Surrogate-model predictions

Crystal & Functional & Remark & Work of separation [J/m^2] \\
\hline
hexagonal TaGe$_{2}$ (10$\bar{1}$0) on top of tetragonal SnO$_{2}$ (110) & ML-predicted r2SCAN+rVV10 & this method failed a lab check: work of separation & 2.33 \\
cubic LaMg$_{3}$ (100) on top of cubic SrF$_{2}$ (110) & ML-predicted r2SCAN+rVV10 & this method failed a lab check: work of separation & 0.56 \\
TiO$_{2}$ (101) [P4$_{2}$/mnm] on top of orthorhombic Y$_{3}$GaO$_{6}$ (110) & ML-predicted r2SCAN+rVV10 & - & 1.14 \\
orthorhombic MoGe$_{2}$ (101) on top of cubic LaRu$_{2}$ (100) & ML-predicted r2SCAN+rVV10 & - & 3.27 \\
P63/mmc Ho(10-10) on P4/mmm CuAu(101) & ML-predicted r2SCAN+rVV10 & - & 3.23 \\
cubic Pt (110) on top of trigonal Pr$_{2}$O$_{3}$ (01$\bar{1}$1) & ML-predicted r2SCAN+rVV10 & this method failed a lab check: work of separation & 1.99 \\
cubic V$_{3}$Si (110) on top of cubic SrO (100) & ML-predicted r2SCAN+rVV10 & this method failed a lab check: work of separation & 1.51 \\
cubic TiCoSb (110) on top of cubic NaCl (100) & ML-predicted r2SCAN+rVV10 & - & 0.43 \\
hexagonal Sm (0001) on top of tetragonal Pt$_{2}$Si (101) & ML-predicted r2SCAN+rVV10 & - & 3.63 \\
tetragonal Ta$_{3}$B$_{2}$ (110) on top of hexagonal Ti$_{5}$Si$_{3}$ (10$\bar{1}$0) & ML-predicted r2SCAN+rVV10 & - & 4.61 \\
Cmcm SnSe(010) on Pm-3m SrTiO3(100) & ML-predicted r2SCAN+rVV10 & - & 0.48 \\
tetragonal WSi$_{2}$ (001) on top of orthorhombic Cu$_{2}$CdSiS$_{4}$ (110) & ML-predicted r2SCAN+rVV10 & this method failed a lab check: work of separation & 1.16 \\
cubic LiGa (111) on top of cubic NiSi$_{2}$ (110) & ML-predicted r2SCAN+rVV10 & - & 1.26 \\
P63/mmc LiO(0001) on P4/nmm BiOBr(001) & ML-predicted r2SCAN+rVV10 & - & 0.41 \\
hexagonal Ti (10$\bar{1}$0) on top of W (100) [Im$\bar{3}$m] & ML-predicted r2SCAN+rVV10 & - & 6.05 \\
SiC (110) [F$\bar{4}$3m] on top of cubic SnTe (111) & ML-predicted r2SCAN+rVV10 & - & 1.22 \\
Fm-3m Cs2SnCl6(110) on Pn-3m Cu2O(110) & ML-predicted r2SCAN+rVV10 & - & 0.38 \\
cubic PdAs$_{2}$ (110) on top of orthorhombic WTe$_{2}$ (001) & ML-predicted r2SCAN+rVV10 & - & 0.56 \\
cubic CuS$_{2}$ (100) on top of hexagonal WC (10$\bar{1}$1) & ML-predicted r2SCAN+rVV10 & - & 2.73 \\
rhombohedral Bi (01$\bar{1}$2) on top of tetragonal ZrSiSe (001) & ML-predicted r2SCAN+rVV10 & - & 0.32 \\
cubic LiTl (110) on top of tetragonal ZrAl$_{3}$ (001) & ML-predicted r2SCAN+rVV10 & - & 1.49 \\
hexagonal HfB$_{2}$ (10$\bar{1}$1) on top of hexagonal MoP (10$\bar{1}$0) & ML-predicted r2SCAN+rVV10 & - & 3.15 \\
orthorhombic Ga (111) on top of hexagonal Co (10$\bar{1}$1) & ML-predicted r2SCAN+rVV10 & - & 3.48 \\
P63/mmc BN(0001) on P-4m2 HgCdTe2(112) [zincblende (110)] & ML-predicted r2SCAN+rVV10 & - & 0.22 \\